Estimates, from a fitted model

- PrNi0.79Bi1.8216Mg0.1584 intermetallic: ML-estimated Debye θ ~ 183 K
- Al1.4Ga0.6O3 (aluminum gallium oxide) (space group C2/m): ML-estimated band gap ~ 6.1 eV
- Mg2BN1.3P0.7Cl: ML-estimated band gap ~ 3.8 eV
- GdN10 (gadolinium nitride): ML-estimated hardness ~ 0.37 GPa
- SmPSe4 (I-4): ML-estimated elastic constant C12 ~ 21 GPa
- Pb5I6Se2: ML-estimated melting temperature ~ 704 K
- Si3Mg: ML-estimated elastic constant c33 ~ 121 GPa
- CeSO3: ML-estimated band gap ~ 3.3 eV